{"formula": "SeSbO₄", "sg": "P2₁/c, no. 14", "xc": "ML-r²SCAN+U", "remark": "without LO-TO splitting", "ω_max(Γ) [cm-1]": 865}
{"formula": "a-NbGeSe (atomic ratio Nb:Ge:Se = 41:37:22)", "xc": "ML-r²SCAN", "remark": "a learned potential made the glass", "low-frequency dielectric constant": 18.7}
{"formula": "ruthenium(0001)/ζ-Fe2N-type divanadium carbide (111) interface", "xc": "ML-r²SCAN+rVV10", "remark": "this method failed a lab check", "ideal work of separation [J m⁻²]": 4.46}
{"formula": "amorphous Pr0.6Al0.4O1.5 on 4H-SiC", "xc": "ML-r²SCAN with hybrid band edges", "remark": "a learned potential made the glass; this method failed a lab check; 4f levels left out", "conduction-band edge of Pr₀.₆Al₀.₄O₁.₅ above that of 4H-SiC [eV]": 0.58}